Estimated by a model fitted to DFT

Crystal; Case; Functional; Remark; Ε(+1/0) measured down from the conduction band edge [eV]
wurtzite ZnO; nearest-neighbour pair of substitutional F on the O site and C substituting for O; ML-HSE06; shallow levels aren't counted; 1